Surrogate-model predictions

Crystal  Theory  Remark  W_sep [J m⁻²]
cubic FeNi3 (100) grown on monoclinic LaVO4 (001)  surrogate r2SCAN+rVV10  this method failed a lab check: work of separation  1.54
Fd-3m TiW(110) [bcc (110)] on P42/mnm RuO2(110)  surrogate r2SCAN+rVV10  -  5.23